Estimated by a model fitted to DFT

[surrogate r2SCAN+rVV10] SnO2(110) [P4_2/mnm] with a MnAl(201) [P4/mmm] overlayer (remark: this method failed a lab check: work of separation): W_sep = 2.22 J/m2
[surrogate r2SCAN+rVV10] NdOCl(001) [P4/nmm] with a NbIr3(100) [Pm-3m] overlayer (remark: this method failed a lab check: work of separation): W_sep = 1.16 J/m2
[surrogate r2SCAN+rVV10] P-6m2 LiPd(0001) on Fm-3m Pt(100): W_sep = 4.18 J/m2
[surrogate r2SCAN+rVV10] Ag2SiS3(001) [P2_1/c] with a Mg2Ge(110) [Fm-3m] overlayer: W_sep = 0.8 J/m2